Machine-learning estimates, not calculations

When a P63/mmc Zr(10-11)/P-62m TaN(10-10) stack is calculated with surrogate r2SCAN+rVV10, the work of separation is 5.24 J/m².
We ran surrogate r2SCAN+rVV10 on Fd-3m YRh2(110) on F-43m GaP(100) (remark: this method failed a lab check: work of separation) and found that its work of separation is 3.31 J/m².
We ran surrogate r2SCAN+rVV10 on a Pm-3n Mo3Ge(110)/Pm-3m LaPd3(110) stack and found that its work of separation is 3.76 J/m².
We ran surrogate r2SCAN+rVV10 on P63/mmc Tm(0001) on Fm-3m SnF3(110) (remark: this method failed a lab check: work of separation) and found that its work of separation is 4.16 J/m².